Compound & Symmetry & Method & Formation energy [eV per atom] \\
\hline
TlSiSe$_{3}$ & R-3 & ML-r²SCAN+rVV10 & -0.39 \\
Hf$_{2}$Zr$_{4}$In$_{3}$ & C2/m & ML-r2SCAN & -0.23 \\